Estimates for ideal, clean interfaces

Sc(0001)/B-terminated Ta2B(001) (CuAl2 structure) interface / surrogate r2SCAN+rVV10 (remark: this method has passed no lab check, and failed one on pairs that react) / W_sep 3.9 J/m2
film of TiCoSb(110) on RbI(110) / surrogate r2SCAN+rVV10 / W_sep 0.65 J/m2
Hf(0001)/Si-terminated V3Si(111) (A15 structure) interface / surrogate r2SCAN+rVV10 (remark: this method has passed no lab check, and failed one on pairs that react) / W_sep 4.02 J/m2
Fm-3m Al(100) on Pca21 Bi2MoO6(100) / surrogate r2SCAN+rVV10 (remark: this method failed a lab check: work of separation) / W_sep 1.04 J/m2
film of PrMg(100) on BeSe(110) / surrogate r2SCAN+rVV10 (remark: this method failed a lab check: work of separation) / W_sep 1.08 J/m2
Pnnm In4Te3(010) on R-3 MnTiO3(0001) / surrogate r2SCAN+rVV10 / W_sep 0.62 J/m2
film of SrRuO3(010) on CoGe2(111) / surrogate r2SCAN+rVV10 / W_sep 2.25 J/m2
Ir(111)/RuSi(110) (caesium chloride structure) interface / surrogate r2SCAN+rVV10 (remark: this method has passed no lab check, and failed one on pairs that react) / W_sep 4.51 J/m2
P63/m Nb3Se4(11-20) on P6/mmm NbAu2(10-10) / surrogate r2SCAN+rVV10 / W_sep 2.36 J/m2
Ir(111)/NbC(001) (rock salt structure) interface / surrogate r2SCAN+rVV10 (remark: this method has passed no lab check, and failed one on pairs that react) / W_sep 3.48 J/m2
Fm-3m LaSb(100) on Pm-3m MgPd(110) / surrogate r2SCAN+rVV10 / W_sep 1.42 J/m2
W(110) on YB6(111) (calcium hexaboride structure) / surrogate r2SCAN+rVV10 (remark: this method has passed no lab check, and failed one on pairs that react) / W_sep 3.77 J/m2
film of Ag(111) on ScB12(111) / surrogate r2SCAN+rVV10 / W_sep 2.42 J/m2
V(110)/TiSi(210) (FeB structure) interface / surrogate r2SCAN+rVV10 (remark: this method has passed no lab check, and failed one on pairs that react) / W_sep 4.13 J/m2
film of CrB(010) on TbHg(100) / surrogate r2SCAN+rVV10 / W_sep 3.84 J/m2
film of MgI2(0001) on BAs(110) / surrogate r2SCAN+rVV10 / W_sep 0.21 J/m2